Properties predicted by machine learning for possibly hypothetical materials:

We ran ML-HSE on a fluorine substitutional on sulfur (F$_{\mathrm{S}}$) in bismuth(III) sulfide (C2/m, monoclinic) (remark: further charges may be stable) and found that its transition level above valence band (+1/0) is 1.4 eV.